These calculated values have been blurred a little, so none is exact

The Al_Mg-B_Mg pair in rock-salt MgO was studied in approximate HSE06 (remark: Al_Mg–B_Mg(-1) has rearranged away from the named sites; Al_Mg–B_Mg can rearrange into a lower defect), where its location of ε(+1/-1) above the valence band edge equals 5.93 eV.
Within approximate HSE06, Y on the Hf site beside Ta in place of one Hf atom in polar orthorhombic HfO2 (remark: some electrons of Ta_Hf–Y_Hf(-5) may be the host's own; Ta_Hf–Y_Hf(-5) may not be converged; some electrons of Ta_Hf–Y_Hf(-6) may be the host's own; Ta_Hf–Y_Hf(-6) may not be converged) is found to have a location of ε(-5/-6) above the valence band edge of 5.85 eV.
Within approximate HSE06, the H interstitial next to C substituting for N in beta-Si3N4 [P63/m] is found to have a 0/-2 level, VBM-referenced of 4.82 eV.
A complex of Si replacing an Al atom and the Al vacancy in wurtzite AlN [P63mc] was studied in approximate HSE06, where its transition level for +2/+1 relative to the VBM equals 0.69 eV.
Within approximate HSE06, substitutional Sn on the Si site immediately neighbouring a single Li interstitial in α-quartz SiO2 is found to have a transition level above valence band (+1/0) of 4.82 eV.
Within approximate HSE06, La on Al's site next to interstitial O in alpha-Al2O3 [R-3c] is found to have a ε(+1/0) referenced to the valence band edge of 1.87 eV.
A vacant Ge site in SiGe, ordered as zinc blende (the real alloy is random) was studied in approximate HSE06 (remark: v_Ge(-2) can rearrange into a lower defect; v_Ge(-3) can rearrange into a lower defect), where its location of ε(-2/-3) above the valence band edge equals 0.92 eV.
A B_Si substitution paired with Y replacing a Hf atom in HfSiO4 [I41/amd] was studied in approximate HSE06, where its -1/-2 level, VBM-referenced equals 2.19 eV.
The Si vacancy beside a Ge_Si substitution in 4H-SiC was studied in approximate HSE06 (remark: Ge_Si–v_Si(0) can rearrange into a lower defect; Ge_Si–v_Si can rearrange into a lower defect), where its transition level above valence band (0/-1) equals 1.92 eV.
Within approximate HSE06, nitrogen at a carbon site in C [Fd-3m] is found to have a 0/-1 level relative to the VBM of 4.87 eV.
Within approximate HSE06, Hf on In's site next to W on In's site in bixbyite In2O3 (remark: Hf_In–W_In(+4) may not be converged) is found to have a position of the +4/+3 level above the VBM of 2.36 eV.
A complex of substitutional Sr on the Hf sublattice and Ti substituting for Hf in Hf0.5Zr0.5O2 in hafnia's polar orthorhombic form, with Hf and Zr in alternate (001) planes was studied in approximate HSE06 (remark: the host may rearrange around Sr_Hf–Ti_Hf(+1); a lower state of Sr_Hf–Ti_Hf(+1) may be missing; the host may rearrange around Sr_Hf–Ti_Hf(0)), where its transition level above valence band (+1/0) equals 0.23 eV.